Surrogate-model predictions

* P-3m1 Ag2F(10-10) on Pm-3m LaPd3(100): ML-estimated r2SCAN+rVV10 work of separation 2.67 J/m²
* CaSb₂O₆ (101̄2) [P3̄1m]/SrZnF₄ (001) [I4₁/a]: ML-estimated r2SCAN+rVV10 work of separation 1.22 J/m²
* CoPt (101) [P4/mmm]/Mo₂B (101) [I4/mcm]: ML-estimated r2SCAN+rVV10 work of separation 4.11 J/m²
* CaSnO₃ (001) (orthorhombic perovskite type) covered by Al₃Sc (111): ML-estimated r2SCAN+rVV10 (remark: this method failed a lab check: a work of adhesion's change between two substrates) work of separation 2.6 J/m²
* Gd₂BiO₂ (101) [I4/mmm]/TiB₂ (101̄2) [P6/mmm]: ML-estimated r2SCAN+rVV10 work of separation 2.44 J/m²
* BiInO₃ (110) [Pna2₁]/KTbS₂ (101̄4) [R3̄m]: ML-estimated r2SCAN+rVV10 work of separation 0.8 J/m²
* Pt₂Si (101) [I4/mmm]/RbHoO₂ (0001) [R3̄m]: ML-estimated r2SCAN+rVV10 (remark: this method failed a lab check: work of separation) work of separation 0.54 J/m²
* Pnma Cr3C(011) on Pna21 MgSiN2(010): ML-estimated r2SCAN+rVV10 (remark: this method failed a lab check: work of separation) work of separation 3.03 J/m²
* Li (110) [Im3̄m]/BaMg₂Sb₂ (0001) [P3̄m1]: ML-estimated r2SCAN+rVV10 (remark: this method failed a lab check: work of separation) work of separation 0.96 J/m²
* TiO (201̄) [C2/m]/Ni₃Sn₄ (001) [C2/m]: ML-estimated r2SCAN+rVV10 work of separation 2.52 J/m²
* P-6m2 MoC(10-10) on Pm-3m BaMoO3(100): ML-estimated r2SCAN+rVV10 work of separation 3.25 J/m²
* Ag (100) [Fm3̄m]/ScSe (100) [Fm3̄m]: ML-estimated r2SCAN+rVV10 work of separation 0.99 J/m²
* MoP (101̄0) [P6̄m2]/CuSe₂ (101) [Pnnm]: ML-estimated r2SCAN+rVV10 work of separation 1.09 J/m²
* MoSi₂ (001) [I4/mmm]/PdHg (101) [P4/mmm]: ML-estimated r2SCAN+rVV10 work of separation 2.62 J/m²
* GaAs (110) [F4̄3m]/Al₂TiO₅ (010) [Cmcm]: ML-estimated r2SCAN+rVV10 work of separation 0.38 J/m²
* Ir (100) [Fm3̄m]/AlGaAs₂ (112) [P4̄m2] [zincblende (110)]: ML-estimated r2SCAN+rVV10 (remark: this method failed a lab check: work of separation) work of separation 3.76 J/m²
* Sb (0001) [R3̄m]/Ga (100) [Cmce]: ML-estimated r2SCAN+rVV10 work of separation 0.66 J/m²
* Se (101̄0) [P3₁21]/Ba₂ZnBi₂ (010) [Ibam]: ML-estimated r2SCAN+rVV10 work of separation 0.67 J/m²
* YB₄ (001) [P4/mbm]/Ta₃Al₂C (100) [P4₁32]: ML-estimated r2SCAN+rVV10 work of separation 4.34 J/m²
* WB (001) [I4₁/amd]/ScN (100) [Fm3̄m]: ML-estimated r2SCAN+rVV10 (remark: this method failed a lab check: work of separation) work of separation 3.26 J/m²
* Pm-3m Ti3InN(110) on I4/mmm SnF4(001): ML-estimated r2SCAN+rVV10 (remark: this method failed a lab check: work of separation) work of separation 4.95 J/m²
* R-3m Bi3Se4(0001) on P-3m1 Ti2O(0001): ML-estimated r2SCAN+rVV10 work of separation 3.32 J/m²
* MgB₂ (0001) [P6/mmm]/Co₂Al₉ (101) [P2₁/c]: ML-estimated r2SCAN+rVV10 work of separation 4.08 J/m²
* Cmcm BaPd(010) on Cmcm VB(010): ML-estimated r2SCAN+rVV10 work of separation 1.67 J/m²
* P4/mmm MnPt(110) on P21/m NbSe3(10-1): ML-estimated r2SCAN+rVV10 work of separation 1.26 J/m²
* Mg₂GeO₄ (110) [Fd3̄m]/BP (110) [F4̄3m]: ML-estimated r2SCAN+rVV10 work of separation 2.09 J/m²
* NiB (110) [Cmcm]/TiAlN₂ (110) [P4/mmm] [rock salt (100)]: ML-estimated r2SCAN+rVV10 work of separation 2.31 J/m²
* Pnma Ir2Si(100) on Fd-3m YRh2(110): ML-estimated r2SCAN+rVV10 work of separation 4.44 J/m²
* Zr₅Ge₃ (101̄0) [P6₃/mcm]/Bi₂In₄S₉ (100) [P2₁/m]: ML-estimated r2SCAN+rVV10 (remark: this method failed a lab check: work of separation) work of separation 1.89 J/m²
* K₂PdCl₄ (001) [P4/mmm]/PbBr₂ (100) [Pnma]: ML-estimated r2SCAN+rVV10 work of separation 0.18 J/m²
* MoO₂ (010) [P2₁/c]/Co₂MnSn (111) [Fm3̄m]: ML-estimated r2SCAN+rVV10 work of separation 2.49 J/m²
* Pm-3m HoRh(100) on Immm LiC(011): ML-estimated r2SCAN+rVV10 (remark: this method failed a lab check: work of separation) work of separation 1.68 J/m²